Read every value below as a machine-learned estimate of what the stated method would give, not as a calculation or measurement. Some random noise has been added.

Going by estimated HSE06 hybrid DFT, the binding energy (positive if they attract) (between neutral defects) for a vacancy of Sr next to interstitial O in tetragonal SrTiO3 (I4/mcm) should be 1.08 eV.
For the interstitial trapping energy of an interstitial Hf atom bound to the vacancy-centred Zn4V cluster in diamond-cubic germanium (Fd$\bar{3}$m) (remark: all defects neutral), estimated HSE06 hybrid DFT yields 2.3 eV.
Note on the (Ga$_{Sn}$–Nb$_{i}$) defect complex in α-SnO (P4/nmm, No. 129): binding energy E$_b$ (> 0 is attractive) for neutral pair from neutral constituents with estimated HSE06 hybrid DFT is about 1.2 eV.
We consider a film of Ru(0001) on C-terminated W2C(110) (ζ-Fe2N type) with 2.5e14 Al atoms per square centimetre at the interface (remark: not checked against measurements), for which the estimated r2SCAN meta-GGA relaxed interfacial work of separation is about 3.21 J/m^2.
With the estimated r2SCAN meta-GGA functional, the dopant segregation energy (best interface site relative to the semiconductor interior, negative if the interface is preferred) for Ni at an interstitial site placed at the NiGa-on-Si(100) interface (remark: an idealized interface) works out to about -1.63 eV.
Turning to an interface holding O at a dose of 5.6e14 cm^-2 between Na(110) and N-terminated TaN(0001) (tungsten carbide structure) (remark: this method has passed no lab check, and failed one on pairs that react), the estimated r2SCAN+rVV10 separation energy per unit area (after relaxation, impurity kept on the side that minimizes the energy) amounts to 0.2 J/m^2.
Entry for Al(001) on Ti-terminated TiB2(0001) (aluminium diboride type) with 10.5 atoms/nm² of Cl trapped beneath the film (remark: not checked against measurements): estimated r2SCAN meta-GGA relaxed adhesion energy (work per area to split the interface, minimized over which surface keeps the impurity) = about 0.0 J/m^2.
The estimated HSE06 hybrid DFT functional places the pair binding energy for neutral defects (> 0 is attractive) for As on C's site next to interstitial Al in 4H-SiC (P63mc) at 0.54 eV.
If estimated HSE06 hybrid DFT is used for the vacancy-centred As4V cluster in diamond-cubic Ge (Fd-3m) with an extra Ti atom between lattice sites attached (remark: all defects neutral), the resulting interstitial-to-cluster binding energy is 2.14 eV.
Density functional theory with estimated r2SCAN+rVV10 puts the work of separation for Mo(110) on La2O3(0001) (A-type sesquioxide type) with 6.5e14 N atoms per square centimetre trapped beneath the film (remark: this method failed a lab check: a work of adhesion's change between two substrates) at 1.60 J/m^2.
Note that the estimated HSE06 hybrid DFT E<sub>bind</sub> (neutral pair from neutral constituents, positive if bound) for a complex of Se replacing Si and Pt replacing Ge (Se<sub>Si</sub>–Pt<sub>Ge</sub>) in zincblende SiGe (ordered alloy) is about 1.7 eV.
Within the estimated r2SCAN meta-GGA approximation, the work of separation after relaxation for Ni(001)/SiC(110) (zinc blende structure) with 0.56 ML of N between film and substrate (remark: not checked against measurements) takes the value about 2.3 J/m^2.
Note on the B interstitial at the junction of Ti (hcp) and SiGe(110) (remark: an idealized interface): segregation energy (best interface site versus semiconductor bulk, negative values favour pile-up) with estimated r2SCAN meta-GGA is -2.9 eV.
In the estimated r2SCAN meta-GGA description of CuPd(110) on LaAlO3(10-14) (rhombohedral perovskite type) with an amount of S equivalent to 2/3 ML where the two meet (remark: not checked against measurements), the relaxed interfacial work of separation is about 0.54 J/m^2.
